Neural-network predictions for possibly hypothetical materials.

[ML-r2SCAN meta-GGA] Hf2Ga on InP(001): specific interfacial energy = -0.4 J m-2
[ML-r2SCAN meta-GGA] ZrN/CdSe(0001) interface: specific interfacial energy = 0.6 J m-2
[ML-r2SCAN meta-GGA] Cr3Si on CdZnTe2(110): specific interfacial energy = 2.2 J m-2
[ML-r2SCAN meta-GGA] TiSe on InGaP2(001): specific interfacial energy = 0.5 J m-2
[ML-r2SCAN meta-GGA] Nb3Au2/AlGaN2(000-1) interface: specific interfacial energy = 0.9 J m-2
[ML-r2SCAN meta-GGA] ZrNi2Si2 on AlGaN2(000-1): specific interfacial energy = 0.5 J m-2
[ML-r2SCAN meta-GGA] PtSn4/6H-SiC(000-1) interface: specific interfacial energy = 1.6 J m-2
[ML-r2SCAN meta-GGA] Hf5Si3 on In2AsP(001): specific interfacial energy = 0.0 J m-2
[ML-r2SCAN meta-GGA] HfSn on 3C-SiC(001): specific interfacial energy = 1.6 J m-2
[ML-r2SCAN meta-GGA] Ti3Rh5/BAs(001) interface: specific interfacial energy = 1.0 J m-2
[ML-r2SCAN meta-GGA] Y2C/GaAs(100) interface: specific interfacial energy = -1.9 J m-2
[ML-r2SCAN meta-GGA] TaNi2Ga/AlGaN2(10-10) interface: specific interfacial energy = 1.5 J m-2
[ML-r2SCAN meta-GGA] Ti3Ir on CdS(0001): specific interfacial energy = -1.0 J m-2
[ML-r2SCAN meta-GGA] Re/Si(111) interface, with segregated Sb: specific interfacial energy = 1.0 J m-2
[ML-r2SCAN meta-GGA] VP on InAlAs2(001): specific interfacial energy = 1.4 J m-2
[ML-r2SCAN meta-GGA] HfNi2Si2/GaSb(110) interface: specific interfacial energy = 1.2 J m-2
[ML-r2SCAN meta-GGA] Sc5Si3/AlN(0001) interface: specific interfacial energy = 1.6 J m-2
[ML-r2SCAN meta-GGA] NiB/AlP(110) interface: specific interfacial energy = 1.0 J m-2
[ML-r2SCAN meta-GGA] HfPd3/InAs(100) interface: specific interfacial energy = 1.1 J m-2
[ML-r2SCAN meta-GGA] YIr/Si(110) interface, with segregated Li: specific interfacial energy = -0.2 J m-2
[ML-r2SCAN meta-GGA] Ni3Sn4 on GaAs(001): specific interfacial energy = 0.9 J m-2
[ML-r2SCAN meta-GGA] PtGe2 on Ge(001): specific interfacial energy = 0.8 J m-2
[ML-r2SCAN meta-GGA] Os/3C-SiC(110) interface: specific interfacial energy = 2.8 J m-2
[ML-r2SCAN meta-GGA] Ti3Sb/GaN(000-1) interface: specific interfacial energy = -1.2 J m-2